(21-31) Sm<sub>6</sub>Hf<sub>2</sub>Fe<sub>36</sub>CoP<sub>22</sub> surface (P-6); ML-PBEsol; electron work function: 4.11 eV
SrAlC (R-3m), (10-14) surface; ML-r²SCAN+rVV10; electron work function: 2.76 eV